| Compound | Symmetry | Functional | Result |
|---|---|---|---|
| Li2BaIO6 | P21/c | ML-r2SCAN+U | plasma frequency 0.42 eV |
| monoclinic La4RhPtMg2 | P2/m | ML-DFT-r2SCAN | plasma frequency 2.99 eV |
| tetragonal Ta4Fe5Li | P4/mmm | ML-DFT-r2SCAN | plasma frequency 2.85 eV |
| orthorhombic Ca8ZnAl2 | Immm | ML-DFT-r2SCAN | plasma frequency 1.98 eV |
| tetragonal MnAu5Al | P4/mmm | ML-DFT-r2SCAN | plasma frequency 6.16 eV |
| hexagonal In6GaBi6Sb4Ir | P-62m | ML-DFT-r2SCAN | plasma frequency 3.13 eV |
| tetragonal Ta3AuMg2 | P4/mmm | ML-DFT-r2SCAN | plasma frequency 4.75 eV |
| orthorhombic Ti3Mn2AlPd2 | I212121 | ML-DFT-r2SCAN | plasma frequency 2.55 eV |
| orthorhombic YSb2 | Cmmm | ML-r2SCAN+rVV10 | plasma frequency 4.53 eV |
| tetragonal Hf6Si3Ni8Sn | P4 | ML-DFT-r2SCAN | plasma frequency 2.25 eV |
| HfCuGa5 | P4/mmm | ML-DFT-r2SCAN | plasma frequency 6.22 eV |
| rhombohedral Ca2Mn2Al3Si3As4Rh | R3m | ML-DFT-r2SCAN | plasma frequency 1.80 eV |
| tetragonal Ni6Cu5In | P-4m2 | ML-DFT-r2SCAN | plasma frequency 4.80 eV |
| tetragonal Ti2Ru3Al | P4/mmm | ML-DFT-r2SCAN | plasma frequency 5.00 eV |
| trigonal HfIr2Sn2 | P-3m1 | ML-DFT-r2SCAN | plasma frequency 4.18 eV |
| monoclinic Cu5AlSi | P21/m | ML-DFT-r2SCAN | plasma frequency 6.63 eV |
| Ra2CuIr3O12 | P-1 | ML-r2SCAN+U | plasma frequency 1.09 eV |
| La6OsRhIn2 | I4/mmm | ML-DFT-r2SCAN | plasma frequency 3.00 eV |
| monoclinic Ca2Co2Sc2N | C2/m | ML-DFT-r2SCAN | plasma frequency 1.98 eV |
| rhombohedral La8PMo3S4 | R-3m | ML-r2SCAN+rVV10 | plasma frequency 2.09 eV |
| tetragonal Mg2IrPd | P4/mmm | ML-DFT-r2SCAN | plasma frequency 5.85 eV |
| orthorhombic Ce2MnN3 | Immm | ML-DFT-r2SCAN | plasma frequency 1.26 eV |
| cubic Pt7In | Fm-3m | ML-DFT-r2SCAN | plasma frequency 5.68 eV |
| monoclinic Ag2CuInF6 | P21/c | ML-DFT-r2SCAN | plasma frequency 0.80 eV |
| HfAg5 | P321 | ML-DFT-r2SCAN | plasma frequency 4.33 eV |
| orthorhombic V12Ge3As | Pmmm | ML-DFT-r2SCAN | plasma frequency 2.74 eV |
| Th4BAl | P4/mcc | ML-DFT-r2SCAN | plasma frequency 3.56 eV |
| Ru2VSi | P4/mmm | ML-DFT-r2SCAN | plasma frequency 3.52 eV |
| Tm3Ir4Si4 | Immm | ML-DFT-r2SCAN | plasma frequency 3.21 eV |
| LaMg2Sb2 | P4/nmm | ML-DFT-r2SCAN | plasma energy in r2SCAN 3.63 eV |
| monoclinic tantalum ditelluride | C2/m | ML-r2SCAN+rVV10 | plasma frequency 2.33 eV |
| Ni8ON2 | P-6m2 | ML-DFT-r2SCAN | plasma frequency 2.62 eV |